Estimates, from a fitted model

Columns: ML-estimated thermal conductivity [W/(m K)]; ML-estimated formation enthalpy [eV per atom]; ML-estimated atomic volume [Å³]
Ca3GaSb3 = 1.48 -0.9 29
LaAs0.9Sb0.1 = 2.09 -1.6 29
RbLaPt2O6 [R-3c] = 4.08 -1.7 13.5
CsRe3H2Se4 [P21/c] = 1.63 -0.43 23
LiY0.55Lu0.45F4 = 4.21 -4.0 11.8
Pd5SnP = 24.4 -0.56 15.3
Sr4ErBi3O10 = 1.15 -2.4 17.2
Yb3Y5ZnO13 = 3.69 -3.7 13.8
ZnSnP1.4As0.6 = 3.67 -0.29 23
CdSnAs1.97P0.03 = 4.97 -0.15 28
BaS3Os = 1.08 -1.2 22
CuCo0.23Sn1.77S4 = 1.24 -0.50 21
TeS = 1.91 0.00 28
RbCeGdW2O10 = 2.61 -2.9 14.0
Sr2K2Mg4AgAs5 = 1.35 -0.9 26
Ba4Ti3S10 [Fmmm] = 0.463 -1.9 24
WCoSb = 7.9 0.02 16.5
Fe2SiO5 = 7.5 -2.2 10.8
Mn3Ge2Te6 = 1.60 -0.34 28
Y0.9Sc0.1Cl3 = 1.58 -2.6 30
NbTl3O4 = 1.09 -1.7 20
Pd2As2Sm = 18.7 -0.9 18.2
BiAsSe3 = 0.62 -0.21 26
PrPt1.21Zn0.79 = 12.3 -0.9 21
TaSe1.58S0.42 = 6.4 -1.0 21
LiTlI2 = 0.369 -1.0 34
KBiTe2 = 0.78 -0.61 36
PrScSe3 [Pna21] = 1.17 -2.1 25
In0.45Al0.55Sb = 6.7 -0.22 31
Cu0.45Ag0.5In0.4Bi0.6Te2 = 0.51 -0.25 29
WI6 (tungsten(VI) iodide) = 0.85 -0.14 38
KCdBi = 1.34 -0.36 35